# Predictions of a model fitted to DFT for real and hypothetical materials (not calculations)

Crystal & Method & Remark & Result \\
\hline
MnTi on amorphous HfSiO4 with 2 O/nm² between them & ML-r²SCAN & a learned potential made the glass; this method failed a lab check & effective metal work function 4.01 eV \\
amorphous Sb78Mg22 oxynitride with 32% N & an ML model of a learned potential & - & mass density (ρ) 4.91 g/cm³ \\
Er(10$\bar{1}$1) [P6$_3$/mmc] on ZrSiO$_4$(110) [I4$_1$/amd] & ML-r²SCAN+rVV10 with HSE06 band edges & this method failed a lab check; 4f levels left out & E$_c$ − E$_F$ at the interface 1.16 eV \\
RbH(100) [Fm$\bar{3}$m]/SiC(100) [F$\bar{4}$3m] stack, coincidence cell 2 & ML-r²SCAN+rVV10 with HSE06 band edges & - & ΔE$_v$ (film relative to the substrate) -0.11 eV \\